These calculated values have been blurred a little, so none is exact

When the vacancy–vacancy complex (V<sub>O</sub>–V<sub>Y</sub>) in cubic yttrium oxide is calculated with approximate DFT-HSE06, the binding energy of the complex for (V<sub>O</sub>-V<sub>Y</sub>)<sup>2-</sup> from V<sub>O</sub><sup>+</sup> + V<sub>Y</sub><sup>3-</sup> (> 0 is attractive) is 1.13 eV.

When the Y–Zr complex (Y<sub>Al</sub>–Zr<sub>Al</sub>) in α-alumina is calculated with approximate DFT-HSE06 (remark: some electrons of Y_Al–Zr_Al(-3) may be the host's own), the binding energy of the complex for (Y<sub>Al</sub>-Zr<sub>Al</sub>)<sup>3-</sup> from Y<sub>Al</sub><sup>0</sup> + Zr<sub>Al</sub><sup>-</sup> + 2 e⁻ (> 0 is attractive) is 1.04 eV.

We ran approximate DFT-HSE06 on He interstitial migration in orthorhombic disilicon dinitride oxide (Cmc2<sub>1</sub>, #36) (q = 0) and found that its barrier to migration in the [0 0 1] direction is 0.51 eV.

When the Ge–vacancy pair moving on the Si sublattice in diamond-cubic silicon (Fd-3m, #227) (q = 0) is calculated with approximate DFT-HSE06, the 3D migration barrier is 0.33 eV.

We ran approximate DFT-HSE06 on the C–Ge complex (C<sub>Si</sub>–Ge<sub>Si</sub>) in β-silicon nitride and found that its binding energy of the complex for (C<sub>Si</sub>-Ge<sub>Si</sub>)<sup>-</sup> from C<sub>Si</sub><sup>-</sup> + Ge<sub>Si</sub><sup>0</sup> (> 0 is attractive) is 0.65 eV.

When the La–N complex (La<sub>Hf</sub>–N<sub>O</sub>) in HZO (HfZrO<sub>4</sub>) (Pc, #7) (modeled as an ordered alloy) is calculated with approximate DFT-HSE06, the binding energy of the complex for (La<sub>Hf</sub>-N<sub>O</sub>)<sup>2-</sup> from La<sub>Hf</sub><sup>-</sup> + N<sub>O</sub><sup>-</sup> (> 0 is attractive) is -0.11 eV.

We ran approximate DFT-HSE06 on the F–Y complex (F<sub>O</sub>–Y<sub>Hf</sub>) in polar orthorhombic hafnium oxide (Pca2<sub>1</sub>, #29) and found that its binding energy of the complex for (F<sub>O</sub>-Y<sub>Hf</sub>)<sup>2-</sup> from F<sub>O</sub><sup>-</sup> + Y<sub>Hf</sub><sup>-</sup> (> 0 is attractive) is -0.28 eV.

When the Ge–F complex (Ge<sub>Si</sub>–F<sub>i</sub>) in low quartz (silica) is calculated with approximate DFT-HSE06 (remark: Ge_Si–F_i(+1) can rearrange into a lower defect; Ge_Si–F_i can rearrange into a lower defect; F_i(+1) can rearrange into a lower defect; F_i can rearrange into a lower defect), the binding energy of the complex for (Ge<sub>Si</sub>-F<sub>i</sub>)<sup>+</sup> from Ge<sub>Si</sub><sup>0</sup> + F<sub>i</sub><sup>+</sup> (> 0 is attractive) is 0.18 eV.

When Na interstitial migration in wurtzite gallium nitride (P6<sub>3</sub>mc, #186) (q = +1) is calculated with approximate DFT-r2SCAN, the barrier to migration in the [0 0 1] direction is 2.55 eV.

When the Hf–Zr complex (Hf<sub>In</sub>–Zr<sub>In</sub>) in bixbyite indium oxide (Ia-3, #206) is calculated with approximate DFT-HSE06, the binding energy of the complex for neutral pair from neutral constituents (> 0 is attractive) is -0.54 eV.

We ran approximate DFT-r2SCAN on Br interstitial migration in 3C-silicon carbide (F-43m, #216) (q = +1) (remark: r2SCAN's barrier changed by -0.31 eV from the smaller supercell to the larger, so it may not be converged in the cell's size; In r2SCAN a form with the displaced host atom further from the guest, or the host further rearranged, lies up to 0.4 eV below the lowest compact form) and found that its 3D migration barrier is 1.84 eV.